| Crystal | Symmetry | Case | Theory | Remark | Result |
|---|---|---|---|---|---|
| Pt | Im-3m | dilute Sb solute | ML-r2SCAN | - | solution energy referenced to the solute's elemental chemical potential -0.55 eV |
| HfGeTe | I4/mmm | - | ML-r2SCAN | - | formation energy from the elements -0.72 eV atom⁻¹ |
| CaCoGe3 (110) surface | Cmmm | - | ML-r2SCAN | - | surface energy 1.02 J/m^2 |
| Sr3Mg2In2 | R3m | - | ML-r2SCAN | - | bulk modulus K 27.3 GPa |
| Be2GeO4 (21-31) surface | R-3 | - | ML-r2SCAN | - | surface energy 1.42 J/m^2 |
| Mg2AgIn | I4/mmm | - | ML-r2SCAN | - | estimated bandgap 0.00 eV |
| PbTa4O11 | R32 | V_Ta | ML-DD-RSH-CAM | further charges may be stable | (0/-1) defect level above the top of the valence band 1.76 eV |
| cubic BN(110)/Ag3PO4(100) interface | - | - | ML-r2SCAN+rVV10 with HSE06 band edges | - | valence-band edge of the film above that of the substrate -0.22 eV |
| RbTl3CdI2Cl3 | Fmmm | - | ML-r2SCAN+rVV10 | - | m_e* 0.53 mₑ |
| TaFeSn4 | P4/nbm | - | ML-r2SCAN | - | formation energy from the elements 0.17 eV atom⁻¹ |
| VMoCr2 | Fm-3m | - | ML-r2SCAN | - | estimated bandgap 0.00 eV |
| GdInSe3 (001) surface | P-1 | - | ML-r2SCAN | - | VBM depth below vacuum 6.28 eV |
| Na4GeBIrAu2 | P3m1 | - | ML-r2SCAN | - | bulk modulus K 42.0 GPa |
| MgCaO4·H2O (001) surface | P-1 | from the bulk band edges | ML-r2SCAN+U | - | VBM depth below vacuum 5.31 eV |
| amorphous Sb79Y21 oxynitride with 32% N | - | - | ML-HSE06 | a learned potential made the glass | estimated bandgap with tail states 2.77 eV |
| IrSbS3 | Pnma | 300 K | ML-r2SCAN | - | lattice contribution to thermal conductivity in the isotopically pure limit 4.2 W m⁻¹ K⁻¹ |
| diiridium trisulfide (Ir2S3) | Pbcn | N_S | ML-r2SCAN with HSE06 band edges | further charges may be stable | (+1/0) defect level above the top of the valence band 0.21 eV |
| single-layer WSe2 channel with an a-Ga0.7Lu0.3O1.5 dielectric | - | - | ML-r2SCAN with hybrid band edges | a learned potential made the glass; this method failed a lab check | electron barrier height 0.27 eV |
| Be12VPd6Pt5 | R-3 | (21-31) surface | ML-r2SCAN | - | surface energy 2.01 J/m^2 |
| MgCdTe2 | R3m | - | ML-r2SCAN | - | isotropic average of the lattice thermal conductivity tensor at 300 K without isotopic disorder (phonon Boltzmann equation, r2SCAN meta-GGA) 6.4 W m⁻¹ K⁻¹ |
| Y6AsO12 | R-3 | - | ML-r2SCAN | - | formation energy from the elements -3.26 eV atom⁻¹ |
| elemental ruthenium (Ru) | P6_3/mmc | selenium dissolved at low concentration | ML-r2SCAN | - | solution energy referenced to the solute's elemental chemical potential 1.92 eV |
| Ti3Ni2Pd2B4 | Pm | - | ML-r2SCAN | - | bare plasma frequency ω_pl 2.60 eV |
| Fm-3m Co(111) on P41212 TeO2(101) | - | - | ML-r2SCAN+rVV10 | this method failed a lab check | work of separation 1.33 J/m^2 |